Estimates, from a fitted model

# ML-estimated hardness [GPa]; ML-estimated temperature of fusion [K]
La₀.₅V₀.₅C | 13.6 2325
Co₀.₉Mg₀.₁TiO₃ | 7.9 1783
Ir₅CrSc₂O₂ | 10.3 2032
Hf0.76Ti0.24 | 2.52 2005
AlNbEu | 3.41 1464
MgAlCrCoNi | 4.89 1304
VNdB₄ (Pbam, #55) | 20.6 2425
SnZn₃Ge₂As₆ | 5.6 1081
HfTi4C5 | 28.0 3358
Ti₀.₉₄V₀.₀₆C | 31.1 3107
SmH₃ | 5.9 1346
VNi8 | 2.78 1558
HgHfO₃ | 6.7 1646
Zr₀.₄Ta₀.₆B₂ (P6/mmm, #191) | 22.4 3416
Re₂Fe₂Pr | 7.2 1729
Ag₂Fe₂Dy | 2.46 1285
SrHgIn | 1.64 1014
Pd₂Li | 2.43 1357
Dy₃In₀.₃Ga₀.₇N | 7.0 1987
Lu1.57Ni2Ga1.43 | 6.8 1399
Pt₅.₆₉Rh₀.₃₁ | 0.79 1905
Mo0.4065V0.4065Zr0.034B2 | 23.7 2647
TaNbFeTiW | 8.0 1922
Eu0.06Dy0.94 | 0.54 1486
Ti₀.₈₆W₀.₁₄C | 32.4 3120
KErSrSe₃ | 1.53 1650
MnGaAg2 | 1.73 1068
Ti₀.₉₅Nb₀.₀₅ | 2.33 1728
V₁₀NbGe₈C | 7.8 1812
Bi12O | 0.415 540
Pd₀.₉₈Cu₀.₀₂ | 0.69 1774
AlGe₁₂ | 6.0 829